compound, space group, case, theory, remark, result
amorphous Sb78Ag22 oxynitride with 32% N, -, -, ML-DFT (r2SCAN), a learned potential made the glass, formation energy -1.10 eV/atom
Si1−xGex (x = 0.84375)/Si0.875Ge0.0625Sn0.0625 on Si0.75Ge0.25(001), -, -, ML-HSE06 with spin–orbit coupling, this method failed a lab check, electron barrier from the first layer into the second -0.32 eV
TiRh3V2, P-3m1, (10-13) facet, ML-DFT (r2SCAN), -, work function 4.26 eV
GaAs1−xSbx (x = 0.1875)/In0.125Al0.3125Ga0.5625As0.875Sb0.125 on In0.375Al0.625As(001), -, -, ML-HSE06 with spin–orbit coupling, this method failed a lab check, electron barrier from the first layer into the second 0.21 eV
Mg2PdAg, P4/mmm, (103) surface, ML-DFT (r2SCAN), -, work function 3.93 eV
YPt7Ge2, I4/mmm, -, ML-DFT (r2SCAN), -, energy of formation -0.69 eV per atom
ScCo3GeC, P-3m1, -, ML-DFT (r2SCAN), -, energy of formation -0.26 eV per atom
SrRhCu2, Pmmn, -, ML-DFT (r2SCAN), -, estimated band gap 0.00 eV
C30H28Rh2NiS4, P-1, -, ML-r2SCAN+rVV10, -, estimated band gap 1.05 eV
Sb10S3, R-3m, -, ML-r2SCAN+rVV10, -, plasma frequency 1.46 eV
K2Sc2C12O12·2H2O, P21/c, -, ML-r2SCAN+rVV10, -, mean electron mass 5.6 electron masses
amorphous Ta92W8 oxide, -, -, ML-r2SCAN+rVV10, a learned potential made the glass, formation energy -2.96 eV/atom
Pt7GeSb2, I4/mmm, -, ML-DFT (r2SCAN), -, plasma frequency 4.16 eV
Ga5As3Te3, Pm, (010) facet, ML-DFT (r2SCAN), -, work function 4.65 eV
1L-PtS2 on a Ta (100) electrode, -, -, ML-r2SCAN+rVV10, -, unrelaxed work of separation 6.50 J/m²
Zn0.125Cd0.875S0.25Se0.75/AlxGa1−xSb (x = 0.1875) on In0.25Al0.75Sb(001), -, -, ML-HSE06 with spin–orbit coupling, this method failed a lab check, electron barrier from the first layer into the second 0.61 eV
CaMg2Ga6, P6/mmm, (10-13) facet, ML-DFT (r2SCAN), -, work function 3.84 eV
"AlWNbON glass (19.4 at.% Al, 13.9 at.% W, 3.3 at.% Nb, 31.7 at.% O and 31.7 at.% N)", -, -, ML-DFT (r2SCAN), a learned potential made the glass, static dielectric constant 14.3
LaBiO3, P21/m, -, ML-DFT (r2SCAN), -, electronic permittivity 4.81
C18H14N2, C2, -, ML-r2SCAN+rVV10, -, hole mass 5.7 m_e
V3O7F, Pmmn, (011) facet, ML-DFT (r2SCAN), -, ionization potential 8.85 eV
CaS (100) on a BaMg2As2 (10-11) substrate, -, -, ML-r2SCAN+rVV10, this method failed a lab check, work of separation 0.70 J/m²
crystalline Nb3LuN4 on amorphous Al2O3, -, -, ML-DFT (r2SCAN), a learned potential made the glass, unrelaxed work of separation 1.21 J/m²
AgTe2F9, P-1, -, ML-r2SCANh, without LO-TO splitting, top optical phonon 616 cm⁻¹